# Surrogate-model predictions

amorphous La71Al29 oxide by ML-DFT-r2SCAN (remark: a learned potential made the glass) -> low-frequency dielectric constant 22
non-crystalline Ge16As15Se69 (at.%) by ML-DFT-r2SCAN (remark: a learned potential made the glass) -> low-frequency dielectric constant 9
non-crystalline P0.7B0.3O1.055N0.764 by ML-DFT-r2SCAN (remark: a learned potential made the glass) -> low-frequency dielectric constant 5.6
non-crystalline Ge21Si22Sb51Se6 (at.%) by ML-DFT-r2SCAN (remark: a learned potential made the glass) -> low-frequency dielectric constant 26
non-crystalline (SiO2)0.667(Nb2O5)0.17(TeO2)0.164 by ML-DFT-r2SCAN (remark: a learned potential made the glass) -> low-frequency dielectric constant 8
amorphous Ta68Al18Ba14 oxide by ML-DFT-r2SCAN (remark: a learned potential made the glass) -> low-frequency dielectric constant 15
non-crystalline (P2O5)0.212(SnO2)0.291(MgO)0.279(ZnO)0.218 by ML-DFT-r2SCAN (remark: a learned potential made the glass) -> low-frequency dielectric constant 9
non-crystalline (SiO2)0.78(SnO2)0.22 by ML-DFT-r2SCAN (remark: a learned potential made the glass) -> low-frequency dielectric constant 5.2
non-crystalline Zr0.94Sc0.06O0.504N0.978 by ML-DFT-r2SCAN (remark: a learned potential made the glass) -> low-frequency dielectric constant 30
non-crystalline Al91H9 (at.%, mass density 2.219 g cm⁻³) by ML-DFT-r2SCAN (remark: a learned potential made the glass) -> low-frequency dielectric constant 15
non-crystalline (SiO2)0.773(La2O3)0.136(ZnO)0.091 by ML-DFT-r2SCAN (remark: a learned potential made the glass) -> low-frequency dielectric constant 9
non-crystalline Ga25Ag16Ge15Se44 (at.%) by ML-DFT-r2SCAN (remark: a learned potential made the glass) -> low-frequency dielectric constant 19
non-crystalline (HfO2)0.772(In2O3)0.087(SiO2)0.141 by ML-DFT-r2SCAN (remark: a learned potential made the glass) -> low-frequency dielectric constant 16
amorphous Zn62In34Sn4 oxide by ML-DFT-r2SCAN (remark: a learned potential made the glass) -> low-frequency dielectric constant 14
non-crystalline Sn8Te32Se60 (at.%) by ML-DFT-r2SCAN (remark: a learned potential made the glass) -> low-frequency dielectric constant 19
non-crystalline Sb42P14Se30S14 (at.%) by ML-DFT-r2SCAN (remark: a learned potential made the glass) -> low-frequency dielectric constant 28